| Crystal | Symmetry | Method | Remark | Estimated band gap [eV] |
|---|---|---|---|---|
| Zn8Tc2Sb31As2Pd | P4/mmm | ML-r2SCAN meta-GGA | - | 0.0 |
| TmLuO4 | P2_1/m | ML-r2SCAN meta-GGA | 4f levels left out | 4.5 |
| Ba2SnTe4 | Pbam | ML-r2SCAN+rVV10 | - | 0.0 |
| ScIrGaGe (scandium iridium gallium germanide) | C2/m | ML-r2SCAN meta-GGA | - | 0.0 |